Estimates for ideal, clean interfaces

Compound  Method  Work of separation per unit area [J/m^2]
Ti5Te4(110) deposited on ThSe(100)  ML-r²SCAN+rVV10  0.69